Estimated by a model fitted to DFT

crystal  symmetry  case  theory  result
C  -  Zr(i) with charge +1, diamond-cubic  ML-r2SCAN  migration barrier 2.93 eV
SiC  P63mc  interstitial manganese diffusion, 4H, charge +2  ML-predicted r2SCAN  migration barrier 2.88 eV
Si2N2O  Cmc21  migration of interstitial molybdenum, orthorhombic, charge 0  ML-predicted HSE06  activation energy for migration 0.66 eV
Y3Al5O12  Ia-3d  migration of interstitial Fe, garnet, charge 0  surrogate r2SCAN  diffusion barrier 0.43 eV